Estimated by a model fitted to DFT

orthorhombic antiperovskite Ba3GeO(010) on a tetragonal BaO2(001) substrate by ML-r2SCAN+rVV10 => work of separation 0.75 J/m²